Estimated by a model fitted to DFT

## β-Ga2O3 (C2/m), substitutional Te on the O site with one C atom in an interstitial position as its nearest neighbour
ML-estimated HSE06 results
binding energy (positive if they attract) (Te_O(0) + C_i(+1) → Te_O–C_i(+1)): 0.07 eV

## InP (F-43m), He_int carrying total charge 0, zinc-blende
ML-predicted HSE06 results
rate-limiting migration barrier: 0.79 eV

## 4H-SiC, Ga_C-Hf_C complex
surrogate HSE06 results
remark: shallow levels aren't counted
transition level for +1/0 relative to the VBM: 1.36 eV

## zircon, ZrSiO4, Cd at a site normally held by Si next to Al substituting for Si
ML-HSE06 results
binding energy (positive if they attract) (Al_Si(+1) + Cd_Si(+1) → Al_Si–Cd_Si(+2)): 0.43 eV

## crystalline InGaZnO4, with Ga and Zn ordered in rows, complex of an Ag_Ga substitution and substitutional Sn on the Zn sublattice
ML-estimated HSE06 results
binding energy (positive if they attract) (Ag_Ga(-1) + Sn_Zn(+2) → Ag_Ga–Sn_Zn(+1)): 0.87 eV

## diamond cubic Si (Fd-3m), Sr_Si-Fe_i pair
surrogate HSE06 results
binding energy for all-neutral constituents: 1.18 eV

## ZnSe, Nb(Zn) diffusing via V(Zn), q = -2, zinc-blende
ML-predicted r2SCAN results
kinetic barrier to long-range diffusion: 1.65 eV

## wurtzite AlN (P63mc), substitutional Ge on the Al site in the first coordination shell of interstitial Fe
ML-predicted HSE06 results
reaction energy gain for Ge_Al(-1) + Fe_i(0) → Ge_Al–Fe_i(-1): 0.85 eV

## polar orthorhombic HfO2, Ba on Hf's site next to F on O's site
ML-estimated HSE06 results
pair binding energy at total charge -3: 0.78 eV

## wurtzite GaN, vacant Ga site and substitutional Mg on the Ga site side by side
surrogate HSE06 results
remark: shallow levels aren't counted
ε(+1/0) above the valence band maximum: 0.59 eV

## alpha-quartz GeO2 (P3121), Fe interstitial beside As on the O site
estimated HSE06 results
binding energy when E_F lies at mid-gap: 1.6 eV

## HfSiO4 (I41/amd), tellurium hopping via vacancies, zircon-type, on O's site, paired with a vacancy of O, charge +2
ML-predicted r2SCAN results
migration barrier: 3.48 eV

## rutile TiO2, nearest-neighbour configuration of a single Cl interstitial and the Ni_i defect
ML-estimated HSE06 results
binding energy (attraction positive) for Cl_i(0) + Ni_i(+1) → Cl_i–Ni_i(+1): 0.24 eV

## zinc-blende AlAs, complex of a Co_i interstitial and a Na_i interstitial
ML-predicted HSE06 results
binding energy (positive if they attract) (Co_i(0) + Na_i(+1) + e⁻ → Co_i–Na_i(0)): 0.22 eV

## m-ZrO2, I_O substitutional defect paired with a single Sn atom replacing Zr at nearest-neighbour distance
ML-predicted HSE06 results
pair binding energy (I_O(+1) + Sn_Zr(-2) → I_O–Sn_Zr(-1)): 1 eV

## bulk 2H-MoS2, single Ag atom replacing Mo next to one Li atom in place of a host Mo atom
ML-estimated HSE06 results
remark: shallow levels aren't counted
-2/-3 ionization level above the VBM: 1.21 eV

## zinc-blende SiGe, one B atom in place of a host Ge atom next to the S-on-Ge substitution, an ordered alloy
ML-predicted HSE06 results
binding energy at E_F = the conduction band's bottom: 0.1 eV

## HfZrO4 (Pc), Al on Zr's site next to interstitial Mn, an ordered alloy
ML-predicted HSE06 results
remark: shallow levels aren't counted
position of the +3/+2 level above the VBM: 1.99 eV

## α-quartz SiO2, C_O substitutional defect adjacent to the Na_Si substitutional defect
ML-predicted HSE06 results
complex binding energy for total charge +2: 9.12 eV

## bixbyite In2O3, Ca on In's site next to interstitial Cr
ML-estimated HSE06 results
energy lowering upon pairing, Ca_In(-1) + Cr_i(+1) → Ca_In–Cr_i(0): 0.82 eV

## wurtzite ZnO (P63mc), Sc on Zn's site next to interstitial Li
surrogate HSE06 results
binding energy when E_F lies at mid-gap: -0.5 eV

## CaF2 (Fm-3m), K_Ca + V_Ca complex carrying total charge -3, fluorite-type
surrogate HSE06 results
long-range migration barrier: 2.24 eV

## hexagonal La2O3 (P-3m1), substitutional molybdenum on the lanthanum sublattice paired with sulfur at an oxygen site
ML-HSE06 results
binding energy (positive if they attract) (Fermi level at the conduction band's bottom): 1.2 eV

## 2H-WSe2, vacancy on the W site beside an As atom occupying a Se site
surrogate HSE06 results
energy gain upon As_Se(-1) + v_W(-1) → As_Se–v_W(-2): 0.11 eV

## wurtzite BeO, lithium substituting for beryllium paired with an iron interstitial
ML-estimated HSE06 results
remark: shallow levels aren't counted
ε(-1/-3) − E_V: 9.15 eV

## rutile SnO2 (P42/mnm), Zn on the Sn sublattice next to substitutional Mg on the Sn site
ML-predicted HSE06 results
energy gain upon Mg_Sn(0) + Zn_Sn(0) → Mg_Sn–Zn_Sn(0): 1.54 eV

## Sc2O3 (Ia-3), Ge migration by the interstitial mechanism, bixbyite, charge 0
surrogate r2SCAN results
migration barrier: 1.12 eV

## Al2O3, mobile interstitial C in charge state 0, corundum
estimated HSE06 results
migration barrier: 2.7 eV

## rhombohedral LaAlO3, substitutional magnesium on the aluminum sublattice next to phosphorus substituting for lanthanum
ML-estimated HSE06 results
binding energy for Mg_Al(-1) + P_La(-3) → Mg_Al–P_La(-4): -0.12 eV

## hexagonal BN, substitutional Ga on the B site paired with substitutional Ga on the N site at nearest-neighbour distance
ML-HSE06 results
reaction energy gain for Ga_B(0) + Ga_N(-1) → Ga_B–Ga_N(-1): 1.21 eV

## C (Fd-3m), substitutional tin on the carbon sublattice beside palladium substituting for carbon
ML-predicted HSE06 results
binding energy (positive if they attract) (Pd_C(-2) + Sn_C(0) → Pd_C–Sn_C(-2)): 0.84 eV

## zinc-blende GaAs (F-43m), complex of Ca at a Ga site and a Ta atom occupying a Ga site
ML-estimated HSE06 results
remark: shallow levels aren't counted
ε(+1/0) − E_V: 0.89 eV